* LaNiSb2(101) surface [P4/nmm]: an ML model of the study of adsorption in HSE06 (starting from r²SCAN's structures) DFT-HSE06 adsorption energy of atomic oxygen -1.1 eV
* La3AlGe3 [Imm2], (150) surface: ML-RPBE RPBE adsorption energy of N -1.2 eV
* EuNi2Sb2 [I4/mmm], (104) surface: ML-r²SCAN adsorption energy E_ads of H at the r2SCAN level 0.0 eV
* NiSi [I41/amd], (100) surface: an ML model of the study of adsorption in HSE06+D4 (starting from r²SCAN's structures) HSE06-D4 Ead of H -0.4 eV
* ZrMg2(10-10) surface [P6_3/mmc]: ML-RPBE energy of adsorption of OH (GGA-RPBE) -1.9 eV
* Mg3Mn6Fe8Ag5(100) surface [P4mm]: ML-r²SCAN adsorption energy E_ads of Cl at the r2SCAN level -2.2 eV
* Ni4GeO3(013) surface [P2_1/m]: ML-RPBE RPBE adsorption energy of N 0.8 eV
* TbNi2B2 [C2/c], (010) surface: ML-r²SCAN adsorption energy E_ads of N at the r2SCAN level -1.6 eV